{"compound": "amorphous MgSiAlTaOx (Mg:Si:Al:Ta = 51:29:11:9)", "method": "an ML model of a learned potential", "density ρ [g cm⁻³]": 3.45}